double-layer SrI₂; ML-r2SCAN+rVV10 (remark: this method failed a lab check); work of adhesion (Wad): 0.180 J/m^2